Estimates, from a fitted model

# ML-estimated melting point T_m [K]; ML-estimated bulk modulus B [GPa]; ML-estimated formation enthalpy [eV/atom]; ML-estimated Young modulus [GPa]
Rh4Sc: 1945 210 -0.44 250
RbSi6S7: 1054 23.2 -0.72 36
K4HoHSe3: 1117 23.7 -1.4 30
CsFePI7: 558 11.1 -0.55 14
Cs3InCl6: 900 13.9 -2.0 16
BrRu: 910 49.4 -0.19 51
GaTe3: 874 24.5 -0.28 40
AsI5: 385 9.0 -0.06 13